Machine-learned estimates follow: all values approximate what the named method would give, and none is a calculation or measurement. Some random noise has been added.

The ML-estimated r²SCAN+rVV10 result for the relaxed adhesion energy (work per area to split the interface, minimized over which surface keeps the impurity) of the Au(001)/MoB2(10-14) stack with nitrogen at an areal density of 2.9 nm^-2 between the layers (remark: this method has passed no lab check, and failed one on pairs that react) is 2.16 J/m².
Next is the Cu(001)/Al-terminated V2AlC(0001) junction incorporating chromium impurities at 7.0e14 cm⁻² (remark: not checked against measurements), where ML-estimated r2SCAN puts the interfacial work of separation at 2.3 J/m².
The table lists the ML-estimated r2SCAN relaxed separation work (lower of the values for leaving the impurity on the film or on the substrate) for Cd(0001) bonded to HfC(001) with 13.1 atoms of carbon per square nanometre in between (remark: not checked against measurements) as 1.0 J/m².
With exchange and correlation described by ML-estimated r2SCAN, the relaxed separation energy per unit area for a layer of Sb(0001) on a substrate of NaCl(001) with 1.43 ML of boron sandwiched between them (remark: not checked against measurements) is 0.34 J/m².
Within ML-estimated r²SCAN+rVV10, the relaxed separation work (lower of the values for leaving the impurity on the film or on the substrate) for the Zn(0001)/AlF3(11-20) junction incorporating hydrogen at 1/4 monolayer coverage (remark: this method failed a lab check: a work of adhesion's change between two substrates) comes to 0.3 J/m².
For the relaxed work of adhesion for TaN-terminated Ta2N(-12-11) covered first with 4.9 atoms of oxygen per square nanometre and then with Co(0001) (remark: this method has passed no lab check, and failed one on pairs that react), the ML-estimated r²SCAN+rVV10 value is about 2.5 J/m².
Using ML-estimated r²SCAN+rVV10, we find that the relaxed separation work (lower of the values for leaving the impurity on the film or on the substrate) for Sn(100) in contact with ZrN(001) across an interface containing 6.7e14 sulfur atoms per square centimetre (remark: this method has passed no lab check, and failed one on pairs that react) is 0.76 J/m².
The ML-estimated r²SCAN+rVV10 data give the interfacial work of separation (both surfaces relaxed, impurity retained by the one that binds it more strongly) for the Au(001)/SnO2(100) interface after the addition of 2.2e14 chromium atoms per square centimetre (remark: this method failed a lab check: a work of adhesion's change between two substrates) as 1.2 J/m².
Next is the CuZn(110)/CoSi2(111) junction incorporating 2.0 atoms of fluorine per square nanometre (remark: this method has passed no lab check, and failed one on pairs that react), where ML-estimated r²SCAN+rVV10 puts the interfacial work of separation (both surfaces relaxed, impurity retained by the one that binds it more strongly) at about 1.7 J/m².
ML-estimated r2SCAN impurity-modified work of separation for a film of Co(0001) on rock salt-type TaN(110) with 2.8e14 magnesium atoms per square centimetre at the interface (remark: not checked against measurements): 3.6 J/m².
In the case of Sb(0001) on rutile-type TiO2(110) with a sheet density of 8.4e14 oxygen atoms per cm² between them (remark: this method failed a lab check: a work of adhesion's change between two substrates), the work of separation (relaxed separated slabs minus the joined interface, per unit area, with the impurity on its preferred side) from ML-estimated r²SCAN+rVV10 is about 0.5 J/m².
